Crystal	Symmetry	Method	Estimated E$_{g}$ [eV]
NaY5W12O32	Pm	ML-HSE06	2.1
C$_{14}$H$_{12}$N$_{2}$ZrO$_{4}$	No. 14	ML-HSE06	3.6
Y$_{15}$MoS$_{7}$O$_{46}$	No. 15	ML-HSE06	2.7
Li$_{2}$MoO$_{4}$	No. 227	ML-HSE06	5.6
Rb$_{6}$Mn$_{2}$O$_{3}$Br$_{4}$	No. 164	ML-HSE06	3.2
K$_{2}$MgTa$_{4}$O$_{8}$	No. 166	ML-HSE06	2.2
KAl$_{2}$SbTe$_{2}$	No. 131	ML-HSE06+D3	1.5
Lu$_{4}$Si$_{3}$Ge$_{3}$O$_{18}$	No. 1	ML-HSE06	5.9